Estimates for ideal, clean interfaces

| crystal | theory | remark | work of separation [J m-2] |
|---|---|---|---|
| cubic HfN(100) on cubic antiperovskite Ca₃PN(100) | ML-predicted r2SCAN+rVV10 | this method failed a lab check: work of separation | 1.81 |
| PuBr3-type DyCl₃(001) on cubic SrZrO₃(100) | ML-predicted r2SCAN+rVV10 | - | 0.45 |